Estimated by a model fitted to DFT

silicon, nearest-neighbor pair of Pd at a Si site and Ge at a Si site; estimated HSE06; Fermi-level-dependent binding energy at the conduction band's bottom 0.01 eV
zinc-blende AlAs (space group F-43m), nearest-neighbor pair of Hf on the Al site and a Ca atom occupying an Al site; ML-predicted HSE06; binding energy associated with Ca_Al(0) + Hf_Al(+1) → Ca_Al–Hf_Al(+1) 0.17 eV
germanium, 1NN complex of Ga at a site normally held by Ge with interstitial Mn; ML-predicted HSE06; binding energy (positive if they attract) (Fermi level at the conduction band's bottom) 0.38 eV
monoclinic HfO2 (space group P21/c), nearest-neighbour configuration of a single Se atom replacing O and the Ba_Hf substitutional defect; estimated HSE06; binding energy (positive if they attract) (Fermi level at the host's own trapped hole's level) 0.98 eV
wurtzite GaN, As_Ga-Na_Ga pair; ML-HSE06; binding energy (Fermi level at the conduction band's bottom) 0.73 eV
theta-Al2O3, C_O-Hf_Al pair; ML-HSE06; binding energy (positive if they attract) (C_O(0) + Hf_Al(+1) → C_O–Hf_Al(+1)) 0.05 eV
wurtzite AlN, vacancy of N next to interstitial Be; ML-predicted HSE06; binding energy with pair and constituents neutral 2.3 eV
β-Ga2O3, nearest-neighbor pair of silicon at an oxygen site and substitutional magnesium on the gallium sublattice; estimated HSE06; reaction energy gain for Mg_Ga(-1) + Si_O(+2) → Mg_Ga–Si_O(+1) 1.02 eV
h-BN (space group P63/mmc), Hf at a B site next to I substituting for N; ML-HSE06; pair binding energy (Hf_B(+1) + I_N(+2) → Hf_B–I_N(+3)) -0.91 eV
zinc-blende GaAs, As on Ga's site next to interstitial Mn; ML-estimated HSE06; binding energy of the +1 complex 0.91 eV
β-Si3N4, Cd on the Si sublattice paired with Ge on the Si sublattice at nearest-neighbour distance; surrogate HSE06; energy released by the reaction Cd_Si(-1) + Ge_Si(0) → Cd_Si–Ge_Si(-1) 0.01 eV
4H-SiC, nearest-neighbour configuration of Al on the Si sublattice and substitutional Al on the Si site; ML-estimated HSE06; fixed-charge binding energy (q = 0) 0.23 eV
orthorhombic Si2N2O, nearest-neighbour pair of an empty N lattice site and Ni occupying one Si site; ML-predicted HSE06; pair binding energy (Ni_Si(-2) + v_N(-1) → Ni_Si–v_N(-3)) 0.21 eV
HfZrO4 (space group Pc), Sc_Hf-O_i complex, an ordered alloy; ML-HSE06; binding energy (attraction positive) for Sc_Hf(-1) + O_i(-2) → Sc_Hf–O_i(-3) -0.04 eV
monoclinic ZrO2, Ag_Zr-Sc_Zr complex; ML-HSE06; binding energy (positive if they attract) (Ag_Zr(0) + Sc_Zr(0) → Ag_Zr–Sc_Zr(0)) 0.81 eV
diamond, Mg substituting for C with K at an interstitial site as its nearest neighbour; ML-HSE06; pair binding energy (Mg_C(-2) + K_i(+1) → Mg_C–K_i(-1)) 3.24 eV